Calculated results with some random noise added

wurtzite GaN [P63mc], nearest-neighbor pair of Si in place of one Ga atom and Mn on the Ga site / approximate HSE06 / binding energy (Fermi level at the conduction band's bottom) 0.95 eV
crystalline InGaZnO4, with Ga and Zn ordered in rows, nearest-neighbour configuration of Sn substituting for Ga and the H_i defect / approximate HSE06 / binding energy (positive if they attract) (Sn_Ga(+1) + H_i(+1) → Sn_Ga–H_i(+2)) -0.45 eV
α-quartz SiO2 [P3221], S_O-Sn_Si complex / approximate HSE06 (remark: the host may rearrange around S_O–Sn_Si(-1)) / complex binding energy with E_F at the conduction band's bottom 0.71 eV
beta-Si3N4, one Al atom in place of a host Si atom as a nearest neighbour of Ge substituting for Si / approximate HSE06 (remark: Al_Si–Ge_Si(-3) has rearranged away from the named sites; some electrons of Al_Si–Ge_Si(-3) may be the host's own) / binding energy (positive if they attract) (Al_Si(-1) + Ge_Si(-2) → Al_Si–Ge_Si(-3)) -0.26 eV
monoclinic HfO2, C substituting for O next to Ta replacing a Hf atom / approximate HSE06 (remark: C_O–Ta_Hf(+7) may not be converged; the host may rearrange around C_O(+6); C_O(+6) may not be converged) / fixed-charge binding energy for C_O(+6) + Ta_Hf(+1) → C_O–Ta_Hf(+7) -1.75 eV
cubic diamond (C), As on C's site next to interstitial H / approximate HSE06 (remark: As_C–H_i(+2) is lower with its parts further apart) / binding energy (positive if they attract) (Fermi level at the valence band's top) -0.74 eV
α-Al2O3, complex of Ga at an Al site and Ti substituting for Al / approximate HSE06 / binding energy (positive if they attract) (Ga_Al(0) + Ti_Al(-1) → Ga_Al–Ti_Al(-1)) 0.16 eV
4H-SiC [P63mc], F on C's site next to vanadium (V, which isn't a vacancy) on Si's site / approximate hybrid DFT (HSE06) / binding energy of the complex (> 0 is attractive) for neutral pair from neutral constituents 2.36 eV